compound & space group & system & theory & remark & result \\
\hline
Ag2Pt5Si3 & Cmc21 & (112) surface & ML-r2SCAN & - & surface energy σ 1.3 J/m2 \\
amorphous As17S74Te9 & - & - & ML-r²SCAN+D3 & a learned potential made the glass & predicted bandgap energy with band tails omitted 1.8 eV \\
monoclinic Rb$_2$HfI$_2$Cl$_4$ & C2/m & - & ML-r²SCAN+rVV10 & - & predicted band gap 3.3 eV \\
orthorhombic Y$_3$Au$_4$In$_2$ & Amm2 & - & ML-r2SCAN & - & formation energy -0.8 eV/atom \\
rhombohedral CdGa$_4$As$_4$Te & R3m & (11-20) surface plane & ML-r2SCAN & - & ionisation energy 5.2 eV \\
Si$_{0.0625}$Ge$_{0.9375}$/Si$_{0.84375}$Ge$_{0.15625}$ on Si$_{0.75}$Ge$_{0.25}$(001) & - & - & ML-HSE06 with spin–orbit coupling & this method failed a lab check & valence band offset ΔE$_v$ (positive if lower in Si$_{0.84375}$Ge$_{0.15625}$) 0.8 eV \\
CaMn2(PO4)2 & P21/c & at 300 K & ML-r²SCAN+U & - & lattice thermal conductivity κ$_{pure}$ of isotopically pure material 2.1 W m⁻¹ K⁻¹ \\
hexagonal LiZnGaTe8Os3 & P6_3/mmc & - & ML-r2SCAN & - & compression modulus 56 GPa \\